Surrogate-model predictions

Crystal, Case, Theory, Binding energy of the complex formed via In_Hf(0) + H_i(+1) → In_Hf–H_i(+1) [eV]
polar orthorhombic HfO2, "indium in place of one hafnium atom paired with an extra, interstitial hydrogen atom", surrogate HSE06, 0.19